Ga5Ni4Co (P4/mmm) / ML-r²SCAN / T_vis of a 10 nm film: 38 %
SnAgScLa (F-43m) / ML-r²SCAN / T_vis of a 10 nm film: 29 %
Rh2Pt2AgMg3SrBa (P-4m2) / ML-r²SCAN / T_vis of a 10 nm film: 31 %
Sc3Rh2Pt2As4 (P-3m1) / ML-r²SCAN / T_vis of a 10 nm film: 28 %
Pd8Mn (P21212) / ML-r²SCAN / T_vis of a 10 nm film: 23 %
In5RhCu4 (P4/mmm) / ML-r²SCAN / T_vis of a 10 nm film: 21 %
CrVBaSe4 (P-3m1) / ML-r²SCAN+rVV10 / T_vis of a 10 nm film: 59 %
GaNbOs2 (Cmmm) / ML-r²SCAN / T_vis of a 10 nm film: 16 %